Estimated by a model fitted to DFT

Q: What does estimated r²SCAN+rVV10 give for R-3c scandium borate (10-11) deposited on P2/c scandium niobate (010)?
A: The work of separation is 1.3 J/m².

Q: What does estimated r²SCAN+rVV10 give for P21/c Ba2Bi2O5 (10-1) deposited on Fm-3m lead selenide (111)?
A: The work of separation is 0.7 J/m².

Q: What does estimated r²SCAN+rVV10 give for F-43m gallium phosphide (100) deposited on R-3m lithium cobalt oxide (10-14)?
A: The work of separation is 1.2 J/m².

Q: What does estimated r²SCAN+rVV10 give for Cmcm tantalum monoboride (001) deposited on P4/mmm TaRu (101)?
A: The work of separation is 4.8 J/m².

Q: What does estimated r²SCAN+rVV10 give for Fm-3m lead (111) deposited on R-3m RbNdO2 (0001) (remark: this method failed a lab check: work of separation)?
A: The work of separation is 0.4 J/m².

Q: What does estimated r²SCAN+rVV10 give for P42/mnm magnesium antimonate (001) deposited on I4/mmm barium orthostannate (001)?
A: The work of separation is 1 J/m².

Q: What does estimated r²SCAN+rVV10 give for Pbam Ru5Si3 (100) deposited on P63/mmc rhenium (0001)?
A: The work of separation is 5.1 J/m².

Task: estimate the estimated r²SCAN+rVV10 result for Fm-3m iridium (111) deposited on R-3c lanthanum aluminate (0001) (remark: this method failed a lab check: work of separation).
Answer: work of separation 1.1 J/m²

Q: What does estimated r²SCAN+rVV10 give for P4/nmm NaMgAs(101) on I4/mmm Sr2ZnN2(001)?
A: The work of separation is 1.1 J/m².

Q: What does estimated r²SCAN+rVV10 give for P63/mcm Hf5Si3 (0001) deposited on Fm-3m actinium (111)?
A: The work of separation is 2.4 J/m².

Q: What does estimated r²SCAN+rVV10 give for P-3m1 Zr5Te6 (10-11) deposited on P-6m2 molybdenum phosphide (0001)?
A: The work of separation is 2.4 J/m².

Q: What does estimated r²SCAN+rVV10 give for zirconium (0001) deposited on vanadium disilicide (11−21) (remark: this method has passed no lab check, and failed one on pairs that react)?
A: The work of separation is 4.1 J/m².

Task: estimate the estimated r²SCAN+rVV10 result for R-3c titanium(III) oxide (0001) deposited on Pm-3m LaPd3 (111).
Answer: work of separation 2 J/m²

Task: estimate the estimated r²SCAN+rVV10 result for P4/mmm iron palladium (101) deposited on Pm-3m HfIr3 (111).
Answer: work of separation 4.5 J/m²

Q: What does estimated r²SCAN+rVV10 give for I-4 zinc aluminum selenide (001) deposited on I-42d CaGeN2 (001)?
A: The work of separation is 1.4 J/m².

Q: What does estimated r²SCAN+rVV10 give for P63/mmc Pm (0001) deposited on P42/mnm iridium oxide (110)?
A: The work of separation is 5 J/m².